# Approximate values from a learned model for possibly hypothetical materials (not simulated directly)

Formula; Method; Remark; Threshold shift [V]
a-SiO2/a-HfO2 (oxide layer: 75% V + 25% Ra); ML-r2SCAN; "a learned potential made the glass; this method failed a lab check; the HfO2 is largely crystalline"; -0.601
a-SiO2/a-HfO2 (oxide layer: 75% Na + 25% Sr); ML-r2SCAN; "a learned potential made the glass; this method failed a lab check; the HfO2 is largely crystalline"; -1.528
a-SiO2/a-HfO2 (oxide layer: 75% Ti + 25% La); ML-r2SCAN; "a learned potential made the glass; this method failed a lab check; the HfO2 is largely crystalline"; -0.219
a-SiO2/a-HfO2 interface with AlO_x interlayer (Al dose 10.9×10¹⁴ cm⁻²); ML-r2SCAN; "a learned potential made the glass; this method failed a lab check; the HfO2 is largely crystalline"; 0.200
amorphous SiO2/HfO2 with an oxide layer of 75% Tc and 25% In; ML-r2SCAN; "a learned potential made the glass; this method failed a lab check; the HfO2 is largely crystalline"; -0.183
amorphous SiO2/HfO2 with an oxide layer of 50% Ge and 50% Sr; ML-r2SCAN; "a learned potential made the glass; this method failed a lab check; the HfO2 is largely crystalline"; -0.633
amorphous SiO2/HfO2 with an oxide layer of 50% Ca and 50% V; ML-r2SCAN; "a learned potential made the glass; this method failed a lab check; the HfO2 is largely crystalline"; -0.462
amorphous SiO2/HfO2 with an oxide layer of 75% V and 25% Eu; ML-r2SCAN; "a learned potential made the glass; this method failed a lab check; the HfO2 is largely crystalline"; -0.255
a-SiO2/vanadium oxide/a-HfO2 heterostructure; ML-r2SCAN; "a learned potential made the glass; this method failed a lab check; the HfO2 is largely crystalline"; -0.233
amorphous SiO2/HfO2 with an oxide layer of Zr; ML-r2SCAN; "a learned potential made the glass; this method failed a lab check; the HfO2 is largely crystalline"; -0.091
a-SiO2/a-HfO2 interface with SnO_x interlayer (Sn dose 10.9×10¹⁴ cm⁻²); ML-r2SCAN; "a learned potential made the glass; this method failed a lab check; the HfO2 is largely crystalline"; -0.016
a-SiO2/a-HfO2 (oxide layer: 50% Gd + 50% Na); ML-r2SCAN; "a learned potential made the glass; this method failed a lab check; the HfO2 is largely crystalline"; -1.101